Estimates, from a fitted model

# ML-estimated Debye temperature [K]; ML-estimated atomic volume [Å³]; ML-estimated modulus of compression [gigapascals]; ML-estimated highest phonon frequency [cm⁻¹]
Cu2.7Tl0.3N0.98O0.05, 266 13.43 110 605
K0.4Na0.6Sn, 172 33.8 18 211
Ba2Mn3FeSi3, 306 20.8 53 373
AgCo2Fe9, 378 12.48 140 312
Pd2Se, 218 16.39 130 241
Si2Ag, 350 18.11 90 445
P2Se7, 150 27.7 13 441
LaSr0.74Ba0.26NiO4, 384 13.37 130 655
Bi2Zn3, 158 25.7 46 181
Pt2NiLu, 266 15.68 180 214
ZrAs0.78P0.8Se0.39, 392 18.64 120 361
TaS1.4Te0.6, 192 21.6 51 392
Ni2TiCdSb2, 299 18.49 100 258
BiV2ClO6, 281 15.01 46 954
Cu6Ca3Sb8As2, 226 22.4 61 211
SrMn6Zn2As4P2, 294 19.60 57 319
CuPr2BaO5, 372 14.80 120 639
Pb6Co5, 193 18.80 90 212
hexagonal SnMgY (P-62m), 292 25.2 59 268
cubic Mo0.97Re0.03 (Im-3m), 451 15.51 270 270
orthorhombic strontium orthogermanate (Sr2GeO4) (Pnma), 396 15.41 80 788
La0.36Tb0.64In5Rh, 241 23.0 76 198
KAs15, 207 25.2 26 295
B2Ni2O4Se2Y, 306 14.31 66 1342
GaRbSe3, 164 30.0 19 293
Sr4CdAs14, 232 25.0 40 264
Mo5P0.42B2.58, 529 11.94 300 617
Sr2CuTe0.24W0.76O6, 372 12.43 140 848
PtV2O6, 397 11.39 100 871